Neural-network predictions for real and hypothetical materials:

compound	space group	method	magnetisation [T]
NiNb5P2S4	Pmma, #51	ML-r2SCAN	0.011